{"formula": "(110) cubic ZrTi7N8 surface", "sg": "Fm-3m", "xc": "an ML model of the study of adsorption in HSE06 (starting from r²SCAN's structures)", "E_ad of C using HSE06 [eV]": 2.4}
{"formula": "(001) tetragonal V2Ni9Cu surface", "sg": "P4/mmm", "xc": "ML-r²SCAN", "E_ads(F) from r2SCAN [eV]": -0.9}
{"formula": "(031) orthorhombic CsO surface", "sg": "Pmmn", "xc": "ML-r²SCAN", "r2SCAN-calculated adsorption energy E_ads for OOH [eV]": 2.7}
{"formula": "VTe3", "sg": "Cmcm", "case": "(010) surface", "xc": "an ML model of the study of adsorption in HSE06+D4 (starting from r²SCAN's structures)", "O adsorption energy (HSE06+D4) [eV]": 1.9}
{"formula": "(10-12) trigonal Pa2ZrAu3 surface", "sg": "P-3m1", "xc": "ML-RPBE", "hydrogen adsorption energy calculated with the RPBE functional [eV]": -0.5}
{"formula": "(101) orthorhombic Ca3Si4 surface", "sg": "Immm", "xc": "ML-RPBE", "hydrogen adsorption energy calculated with the RPBE functional [eV]": -0.3}
{"formula": "(001) tetragonal LaNiAgP2 surface", "sg": "P4/nmm", "xc": "ML-RPBE", "hydrogen adsorption energy calculated with the RPBE functional [eV]": 0.0}
{"formula": "(0001) hexagonal Co6NiPt surface", "sg": "P-6m2", "xc": "ML-r²SCAN", "E_ads(H) from r2SCAN [eV]": -0.6}